* Co on GaP(110): ML-r2SCAN energy per unit interface area 1.55 J m-2
* NiSi2 (space group I4/m), (100) surface: ML-BEEF-vdW, on RPBE's structures E_ads(O) from BEEF-vdW -0.61 eV